# Predictions of a model fitted to DFT

[ML-HSE06] Pd2Zn4Br3F9 (space group Imm2, #44): estimated bandgap energy = 2.48 eV